- Cmcm Pd3S(001) on Fd-3m C(100): ML-r²SCAN+rVV10 (remark: this method failed a lab check) work of separation per unit area 3.12 J m-2
- amorphous Si67Ta17Y16 oxynitride with 18% N: ML-r2SCAN (remark: a learned potential made the glass) static dielectric constant 8.7
- stack of two Y2Se3 monolayers: ML-r²SCAN+rVV10 (remark: this method failed a lab check) separation energy per unit area 0.270 J m-2
- Ag2O9Ti4 (C2/m, #12), chlorine substitutional on oxygen: ML-HSE06 (remark: further charges may be stable) (+/0) thermodynamic transition level above the valence band edge 2.39 eV
- Co3GaZr2 (P63/mmc, #194): ML-r²SCAN, from the Fermi surface average unscreened plasma frequency 2.34 eV
- Ba14H2S39Ti13 (Pm, #6): ML-r2SCAN modulus of elasticity in shear 26.3 GPa
- monolayer arsenene on Co(0001): ML-r²SCAN+rVV10 with HSE06 band edges (remark: this method failed a lab check) Schottky barrier height for electrons 0.74 eV
- Ca2Pb3S8 (C2/m): ML-r²SCAN+rVV10 modulus of elasticity in shear 17.3 GPa
- BiIn3Sn (P21/m, #11): ML-r²SCAN+rVV10 bulk modulus B_0 42.2 GPa
- Br11CsTa4 (Pmma, #51), missing cesium atom, in the growth limit that most favours this defect: ML-r²SCAN+rVV10 with HSE06 band edges (remark: further charges may be stable) formation energy ΔE_f with the Fermi level at the center of the bandgap 0.29 eV
- Pd3P on InP(001): ML-r2SCAN γ_int 0.51 J m-2
- junction between Ba0.5Pb0.5Zr0.5Ti0.5O3 and BaZrxSn1−xO3 (x = 0.5), (001) orientation, at the in-plane lattice constant of KTa0.5Nb0.5O3: an ML model of a dielectric-dependent hybrid + SOC (remark: this method failed a lab check) conduction band offset of BaZr0.5Sn0.5O3 with respect to Ba0.5Pb0.5Zr0.5Ti0.5O3 2.16 eV
- Hf0.6Ga0.4O1.1N0.47/monolayer WSe2 interface: ML-r²SCAN with hybrid band edges (remark: a learned potential made the glass; this method failed a lab check) electron injection barrier 0.96 eV
- BiScO3/KNbO3 on PbTiO3(001): an ML model of a dielectric-dependent hybrid + SOC (remark: this method failed a lab check) conduction band offset of KNbO3 with respect to BiScO3 -1.42 eV
- Y5SiS5 (C2/m): ML-r2SCAN bulk modulus B_0 72 GPa
- Pa-3 MgTe2(110) on I-42d CuBSe2(101): ML-r²SCAN+rVV10 (remark: this method failed a lab check) work of separation per unit area 0.79 J m-2
- C11H14Br3NO6 (P-1): ML-r²SCAN+rVV10 estimated band-gap energy 3.13 eV
- amorphous aluminum lanthanum silicon oxide (La/(Al+La+Si) = 0.2, Si/(Al+La+Si) = 0.14): ML-r²SCAN+rVV10 (remark: a learned potential made the glass) formation energy -3.31 eV/atom
- LiO4V2 (Pnma, #62), neutral missing oxygen atom, O-rich growth conditions: ML-r2SCAN formation enthalpy 4.66 eV
- Cu2Ir21Sc29Zn (Cmme, #67): ML-r2SCAN modulus of elasticity in shear 68 GPa
- Ru(0001) in contact with rock salt-structured KBr(110): ML-r²SCAN+rVV10 (remark: this method failed a lab check) interface separation energy 0.58 J m-2
- amorphous hafnium tungsten aluminum oxide (W/(Hf+W+Al) = 0.12, Al/(Hf+W+Al) = 0.09): ML-r²SCAN with HSE06's shift (remark: a learned potential made the glass; this method failed a lab check) estimated Tauc bandgap E_g 4.27 eV
- Fm-3m Au(111) contact on I41/a CaMoO4(001): ML-r²SCAN+rVV10 with HSE06 band edges (remark: this method failed a lab check) Schottky barrier height for electrons 1.09 eV
- crystalline MoAuC2 on top of Al2O3: ML-r2SCAN (remark: a learned potential made the glass) work of separation W_sep without relaxation 1.05 J m-2
- junction between ZnSe and In0.375Al0.5625Ga0.0625As, (001) orientation, at the in-plane lattice constant of AlAs: ML-HSE06 + SOC (remark: this method failed a lab check) conduction band offset of In0.375Al0.5625Ga0.0625As with respect to ZnSe 0.13 eV
- Ag2Cr2PS6 (C2/m, #12): ML-HSE06 electronic part of the relative permittivity (ε_el) 7.94
- Ni(001) in contact with rhombohedral trifluoride-structured AlF3(01−12): ML-r²SCAN+rVV10 with HSE06 band edges Schottky barrier height for electrons 2.29 eV
- Al6Mg11O32Ti6 (R-3m, #166): ML-r2SCAN valence-band hole effective mass 4.7 m_e
- Sb3Tm5 (P63/mcm, #193): ML-r2SCAN resistivity ρ at 300 K 71 μΩ·cm
- junction between SrSnO3 and LaxBi1−xScO3 (x = 0.5), (001) orientation, at the in-plane lattice constant of BaSnO3: an ML model of a dielectric-dependent hybrid + SOC (remark: this method failed a lab check) valence band offset of SrSnO3 with respect to La0.5Bi0.5ScO3 -1.22 eV
- CaMgSi (F-43m), temperature: 300: ML-r2SCAN mean κ_lat at 300 K with no phonon–isotope scattering (r2SCAN phonon BTE) 9.4 W/m·K
- Mo(110) on YTaO4(010) (M′-fergusonite structure): ML-r²SCAN+rVV10 (remark: this method failed a lab check) interface separation energy 1.37 J m-2